These calculated values have been blurred a little, so none is exact.

The approximate r²SCAN data give the band offset shift (Ge − Si) for O in an interfacial interstitial site of the Ge-on-Si(001) heterostructure (1.69×10¹⁴ atoms/cm²) (remark: a nearly equal site gives another shift) as 0.0 eV.
Property: E_bind ((Ge_Si–Hᵢ)¹⁻ formed from Ge_Si⁰ + Hᵢ¹⁻, positive = bound); system: the complex formed by a hydrogen interstitial defect and germanium replacing silicon (Hᵢ–Ge_Si) in β-silicon nitride; approximate HSE06 value: about 0.33 eV.
For reference, the approximate r²SCAN lowest total energy found for defects 4.87 Å apart minus that of the nearest pair in the +4 charge state for a vacancy of O next to a vacancy of O in cubic Y2O3 (Ia-3) is -0.32 eV.
The short answer is that the approximate r²SCAN transition level (0/2−) above E_v for the complex formed by oxygen replacing arsenic and beryllium replacing gallium (OAs–BeGa) in cubic gallium arsenide (remark: the host may rearrange around Be_Ga–O_As(-2)) is 0.79 eV.
The entry for the Al₀.₂₅Ga₀.₇₅N/GaN(0001) heterostructure with an interfacial N atom replaced by As (2.85×10¹⁴ atoms/cm²) records the approximate r²SCAN energy to transfer the dopant from the Al₀.₂₅Ga₀.₇₅N interior to the interface as about -0.37 eV.
This section concerns the hexagonal CdSe(112̄0)/CuInS₂(101) interface, whose separation work in approximate r2SCAN+rVV10 is about 0.7 J m⁻².
For a system consisting of magnesium interstitial migration in polar orthorhombic hafnia (Pca2₁, q = +2), the approximate HSE06 ΔE_m ([0 0 1] direction) is 2.44 eV.
Estimated transition level (0/2−) above E_v for the complex formed by a lithium interstitial defect and nitrogen replacing oxygen (Liᵢ–N_O) in α-quartz silica (P3₂21) (remark: the host may rearrange around N_O–Li_i(-2); some electrons of N_O–Li_i(-2) may be the host's own) (approximate r²SCAN): 6.38 eV.
The entry for the Nb₅Te₄(100)/Au₂O₃(010) interface (remark: this method failed a lab check: a barrier's change between two metals on one substrate) records the approximate r2SCAN+rVV10 with HSE06 band edges Φ_Bp as about 1.3 eV.
The ΔE_m ([0 0 1] direction) that approximate r²SCAN assigns to diffusion of oxygen-site sulfur via oxygen vacancies in α-quartz germania (P3₁21, q = +2) is about 2.5 eV.
For C on B's site next to a vacancy of N in h-BN (P63/mmc) (remark: C_B–v_N can rearrange into a lower defect), the double donor level (2+/1+) above E_v expected from approximate HSE06 is about 1.05 eV.
The table lists the approximate HSE06 E_bind (neutral defects, positive = bound) for Al on Zr's site next to N on O's site in HfZrO4 (Pc, an ordered alloy) as about 1.6 eV.
With the approximate PBE0 functional, the transition level (2+/0) above E_v for C on Si's site next to interstitial O in beta-Si3N4 (P63/m) (remark: C_Si–O_i(+2) can rearrange into a lower defect; C_Si–O_i(0) can rearrange into a lower defect; C_Si–O_i can rearrange into a lower defect; the host may rearrange around C_Si–O_i(+2)) works out to 0.41 eV.
In this work, the barrier height for electrons going from SnO₂ to La₂O₂Te for I4/mmm La2O2Te(101) on P42/mnm SnO2(110) at the approximate r2SCAN+rVV10 with HSE06 band edges level is 3.5 eV.
The approximate HSE06+SOC prediction for the barrier height for electrons going from Si₀.₈₇₅Ge₀.₁₂₅ to Si₀.₁₈₇₅Ge₀.₈₁₂₅ of the Ge₀.₁₂₅Si₀.₈₇₅/Ge₀.₈₁₂₅Si₀.₁₈₇₅ heterojunction, (001) orientation, at the in-plane lattice constant of Si is 0.2 eV.
In the approximate HSE06+SOC description of the Cd₀.₀₆₂₅Mg₀.₉₃₇₅S₀.₅₆₂₅Se₀.₁₂₅Te₀.₃₁₂₅/Zn₀.₆₈₇₅Cd₀.₃₁₂₅Se₀.₈₁₂₅Te₀.₁₈₇₅ heterojunction, (001) orientation, at the in-plane lattice constant of InP, the barrier height for electrons going from Cd₀.₀₆₂₅Mg₀.₉₃₇₅S₀.₅₆₂₅Se₀.₁₂₅Te₀.₃₁₂₅ to Zn₀.₆₈₇₅Cd₀.₃₁₂₅Se₀.₈₁₂₅Te₀.₁₈₇₅ is about -0.7 eV.
